Estimates for ideal, clean interfaces

At the ML-estimated r2SCAN+rVV10 level, InTe(111) on a Bi(01-15) substrate shows a work per unit area to separate the interface into two free surfaces of 0.7 J/m2.
According to ML-estimated r2SCAN+rVV10, Cmcm YGe3(010) on P63/mmc Os(10-10) has a work per unit area to separate the interface into two free surfaces of 4.5 J/m2.
At the ML-estimated r2SCAN+rVV10 level, PdGe(101) on a cubic CuI(110) substrate (remark: this method failed a lab check: work of separation) shows a work per unit area to separate the interface into two free surfaces of 0.9 J/m2.
According to ML-estimated r2SCAN+rVV10, LaCu$_{2}$(10-11) on a Pd(100) substrate has a work per unit area to separate the interface into two free surfaces of 3.9 J/m2.
At the ML-estimated r2SCAN+rVV10 level, Pd$_{3}$Te$_{2}$(110) on a CuTe(001) substrate shows a work per unit area to separate the interface into two free surfaces of 0.5 J/m2.
According to ML-estimated r2SCAN+rVV10, Pd$_{3}$Te$_{2}$(010) on a ScAs(100) substrate has a work per unit area to separate the interface into two free surfaces of 1.6 J/m2.
According to ML-estimated r2SCAN+rVV10, Re(0001) bonded to V-terminated 211 MAX-structured V$_{2}$AlC(0001) (remark: this method has passed no lab check, and failed one on pairs that react) has a reversible work per unit area to separate the interface into two free surfaces of 5.8 J/m2.
According to ML-estimated r2SCAN+rVV10, Cmcm TaB(010) on P63/mcm Sc5Si3(10-10) has a work per unit area to separate the interface into two free surfaces of 4 J/m2.